| formula | symmetry | system | functional | remark | result |
|---|---|---|---|---|---|
| Nb3Pt | Fm-3m, no. 225 | - | ML-DFT-LDA | - | modulus of rigidity (G) 82 GPa |
| monolayer BiOCl on VTe2 | - | - | ML-r²SCAN+rVV10 | - | work of adhesion W_adh for rigid separation 0.22 J/m² |
| GdNaI4 | P2/c, no. 13 | - | ML-DD-r²SCANH with spin-orbit coupling | - | estimated energy gap 4.61 eV |
| non-crystalline Te0.36O0.29Ge0.21Si0.14 | - | - | an ML model of a learned potential | - | ρ 4.22 g/cm³ |
| As2Se3 | C2/m | In on As's site, in the growth that favours it most | ML-r²SCAN+rVV10 with HSE06 band edges | further charges may be stable | formation energy ΔEf with the Fermi level at the center of the bandgap 0.10 eV |
| InZn2Pd5 | I4/mmm, no. 139 | - | ML-r2SCAN meta-GGA | - | plasma energy 5.33 eV |
| Re(0001) on SrO(110) (rock salt structure) | - | - | ML-r²SCAN+rVV10 | this method failed a lab check | work of interfacial separation per unit area 1.50 J/m² |
| Zn6Ni11Th2 | R-3m, no. 166 | - | ML-r2SCAN meta-GGA | - | modulus of rigidity (G) 59 GPa |
| GaP0.0625As0.9375/In0.6875Ga0.3125As0.625Sb0.375 interface, pseudomorphic on In0.3125Al0.6875As0.4375Sb0.5625(001) | - | - | ML-HSE06 + SOC | this method failed a lab check | Ev(first layer) - Ev(second layer) -0.07 eV |
| non-crystalline Ga0.52Ti0.26Zr0.15Nb0.07O1.78 | - | - | ML-r²SCAN+rVV10 | a learned potential made the glass | per-atom formation energy -2.71 eV atom⁻¹ |
| amorphous SiO2/HfO2 interface modified by an oxide layer of 75 at.% Be and 25 at.% Lu on a cation basis | - | - | ML-r2SCAN meta-GGA | a learned potential made the glass; this method failed a lab check; the HfO2 is largely crystalline | gate threshold voltage shift -0.034 V |
| Mg3IrO6 | P21/c | (010) surface | ML-r2SCAN meta-GGA | - | ionization potential 6.05 eV |
| NbHfB2 | Cmcm, no. 63 | (001) surface | ML-r2SCAN meta-GGA | - | workfunction 3.54 eV |
| Zn2(FeO3)(OH) | P21 | at 300 K | ML-r2SCAN meta-GGA | - | κ_lat without phonon-isotope scattering 8.9 W m-1 K-1 |
| Pb2LuUO6 | P63/m | - | ML-r²SCAN+U | - | estimated energy gap 2.20 eV |
| SrCa2O3 | P-3m1, no. 164 | - | ML-r²SCAN0 | - | ε(0) 13.7 |